Compound  Method  Remark  Density [g/cm³]
a-Zr0.86Hf0.14O1.634N0.244  ML-r²SCAN+rVV10  a learned potential made the glass  6.13
a-Sb12Te41S35Se12  ML-r²SCAN+rVV10  a learned potential made the glass  4.66
Fe66B15P19 metallic glass  ML-r2SCAN meta-GGA  a learned potential made the glass  6.83
a-Si0.77Hf0.23O1.042N0.639  ML-r²SCAN+rVV10  a learned potential made the glass  4.28
amorphous Zr79Hf21 oxynitride with 22% N  ML-r²SCAN+rVV10  a learned potential made the glass  6.47
a-Ge33Sn15Te25Se27  ML-r²SCAN+rVV10  a learned potential made the glass  5.38
amorphous 50.9ZrO2–24.2Al2O3–24.8SiO2 (mol%)  ML-r²SCAN+rVV10  a learned potential made the glass  4.02
amorphous Al61Mg15S14Si10 oxide  ML-r²SCAN+rVV10  a learned potential made the glass  2.97
Fe66B10Ba24 metallic glass  ML-r2SCAN meta-GGA  a learned potential made the glass  5.70
amorphous 44.3SnO2–19.8Ga2O3–35.9GeO2 (mol%)  ML-r²SCAN+rVV10  a learned potential made the glass  5.52
amorphous 55.4SiO2–25.6SrO–16.4ZrO2–2.6Al2O3 (mol%)  ML-r²SCAN+rVV10  a learned potential made the glass  3.43
amorphous 48.8HfO2–22La2O3–29.3SrO (mol%)  ML-r²SCAN+rVV10  a learned potential made the glass  6.94